| crystal | symmetry | case | method | WF [eV] |
|---|---|---|---|---|
| Fe$_2$CoNi(210) surface | Fm-3m | - | ML-r2SCAN | 4.34 |
| FeRuP2 | P63/mmc | (0001) surface | ML-r2SCAN | 4.55 |
| ZrCuGeP(111) surface | P4/nmm | - | ML-r2SCAN | 4.31 |
| CrHf$_3$Se$_6$(0001) surface | R-3 | - | ML-r2SCAN | 3.80 |
| Hf$_2$ZnIn(100) surface | P4/mmm | - | ML-r2SCAN | 4.05 |
| BaY$_2$P$_2$(101) surface | I4/mmm | - | ML-r2SCAN+rVV10 | 2.69 |
| NiSb$_3$(301) surface | Im-3 | - | ML-r2SCAN | 4.56 |
| Ag4Ga3Sn | Pmma | (221) surface | ML-r2SCAN | 4.31 |